These calculated values have been blurred a little, so none is exact

| formula | symmetry | system | theory | remark | result |
|---|---|---|---|---|---|
| corundum (Al2O3) | - | Ge-on-Al substitution in the first coordination shell of Mg on the Al sublattice | approximate HSE06 | some electrons of Ge_Al–Mg_Al(-3) may be the host's own | thermodynamic charge transition level (-2/-3) from the valence band 8.01 eV |
| silicon | - | Bi on Si's site next to Sb on Si's site | approximate HSE06 | - | association energy for Bi_Si(+1) + Sb_Si(+1) → Bi_Si–Sb_Si(+2) -0.17 eV |
| fcc Cu | - | interstitial He atoms | approximate r2SCAN | - | migration barrier (in all three dimensions) 0.01 eV |
| wurtzite AlN | - | Si(i)^0 | approximate HSE06 | - | migration enthalpy (within the (0 0 1) plane) 0.55 eV |
| diamond | - | Al on C's site next to Si on C's site | approximate HSE06 | - | binding energy of the complex formed via Al_C(-1) + Si_C(0) → Al_C–Si_C(-1) -3.46 eV |
| c-In2O3 | - | Hf substituting for In in the first coordination shell of the Al_In substitutional defect | approximate HSE06 | - | fixed-charge binding energy for Al_In(0) + Hf_In(+1) → Al_In–Hf_In(+1) -0.03 eV |
| α-quartz SiO2 | - | Mg on Si's site next to a vacancy of O | approximate HSE06 | - | binding energy (attraction positive) for Mg_Si(-2) + v_O(0) → Mg_Si–v_O(-2) 0.31 eV |
| CaF2 | Fm-3m | O-on-F substitution in the first coordination shell of the Y-on-Ca substitution | approximate HSE06 | the host may rearrange around O_F–Y_Ca(+2); the host may rearrange around O_F(+1) | fixed-charge binding energy (q = +2) -0.52 eV |
| wurtzite GaN | - | C_Ga-Si_Ga complex | approximate HSE06 | at or just beyond a band edge in HSE06 | +1/0 charge-state transition energy above the VBM 3.69 eV |
| rutile (TiO2) | - | F on O's site next to F on O's site | approximate HSE06 | sensitive to the host's soft mode | pair binding energy for a Fermi level at the host's own trapped electron's level 0.05 eV |
| monoclinic HfO2 | - | complex of a single Nb atom replacing Hf and the S-on-O substitution at nearest-neighbour separation | approximate HSE06 | a level of Nb_Hf–S_O may be missing | binding energy of the pair in charge state +1 0.12 eV |
| TiC | Fm-3m | Zn on Ti moving with a neighbouring V_Ti, rock-salt | approximate r2SCAN | The search reached its limit of time before it had tried every likely hop, so a lower path is likelier than usual; The C atoms round a vacancy of Ti can bond to each other in many ways, of which a search meets only some | long-range migration barrier (in all three dimensions) 5.13 eV |
| hexagonal La2O3 | P-3m1 | complex of substitutional Ge on the La site and the O monovacancy at nearest-neighbour separation | approximate HSE06 | - | distance of the +1/-1 level below the conduction band 1.27 eV |
| Hf0.5Zr0.5O2 in hafnia's polar orthorhombic form, with Hf and Zr in alternate (001) planes | - | F on O's site next to N on O's site | approximate HSE06 | - | binding energy (positive if they attract) (F_O(+1) + N_O(+1) → F_O–N_O(+2)) -0.21 eV |
| Si2N2O | Cmc21 | migration of interstitial B, orthorhombic, charge -1 | approximate r2SCAN | - | migration enthalpy (within the (0 0 1) plane) 3.26 eV |
| rutile SnO2 | P42/mnm | substitutional Ta on the Sn sublattice paired with substitutional Zn on the Sn sublattice | approximate HSE06 | - | ε(0/-1) referenced to the valence band edge 0.82 eV |
| 4H-SiC | P63mc | O_C substitution paired with an oxygen atom occupying a carbon site | approximate HSE06 | O_C–O_C(+4) may not be converged | binding energy for E_F pinned at the valence band's top -1.84 eV |
| BN | F-43m | Ge interstitial [+2], zinc-blende | approximate r2SCAN | - | rate-limiting migration barrier (in all three dimensions) 5.16 eV |
| Y2O3 | Ia-3 | migration of interstitial Na, bixbyite, charge +1 | approximate HSE06 | - | migration energy (in all three dimensions) 1.05 eV |
| zinc-blende BAs | - | Si at a site normally held by As and a single As vacancy on neighbouring sites | approximate HSE06 | Si_As–v_As(-2) can rearrange into a lower defect; v_As(-1) can rearrange into a lower defect | binding energy (attraction positive) for Si_As(-1) + v_As(-1) → Si_As–v_As(-2) -0.62 eV |
| GaAs | - | B_int^-1, zinc-blende | approximate HSE06 | - | migration barrier (in all three dimensions) 1.38 eV |
| cubic Sc2O3 | Ia-3 | nearest-neighbour configuration of the O vacancy and an empty O lattice site | approximate HSE06 | at or just beyond a band edge in HSE06 | thermodynamic -1/-2 level above the valence band 5.52 eV |
| InGaZnO4 | P2/m | single Sn atom replacing In and W substituting for In on neighbouring sites, an ordered alloy | approximate HSE06 | - | defect-pair binding energy for Sn_In(+1) + W_In(+1) → Sn_In–W_In(+2) -0.3 eV |
| β-Ga2O3 | - | nearest-neighbor pair of tin at a gallium site and indium in place of one gallium atom | approximate HSE06 | - | neutral-state association energy 0.01 eV |